Estimates, from a fitted model

For each compound: ML-estimated linear expansion coefficient [10⁻⁶/K]; ML-estimated melting temperature [K]; ML-estimated hardness [GPa]; ML-estimated Debye θ [K]
PbTi0.93V0.07O3, 5.9 1377 4.59 316
intermetallic Mo0.2V0.8, 8.2 1994 4.03 366
intermetallic Ca0.18Mg0.82, 21.6 882 1.63 377
magnesium zinc silver antimonide (Mg0.9Zn0.1Ag0.95Sb), 20.2 1024 2.19 218
HgRhSe2, 9.5 1144 1.41 169
TiRe2, 6.2 2805 11.8 328
Ba2Si2O7, 12.4 1809 5.1 368
Lu0.85Nd0.15, 9.9 1669 0.80 178
SiPt4Br4O4, 14.6 915 3.92 172
SeO, 32.3 496 1.63 189
intermetallic Pt0.04Ni0.96, 12.8 1689 1.29 443
As3Cs3ScSe9Sm, 22.7 1056 1.27 166
strontium barium zirconium oxide (Sr0.06Ba0.94ZrO3), 7.3 2826 9.1 538
Sr2LaNbO6, 9.1 2433 6.3 399
CsFeGeSe4, 19.1 983 1.56 159
titanium silver iron oxide (TiAgFeO4), 7.9 1426 6.3 415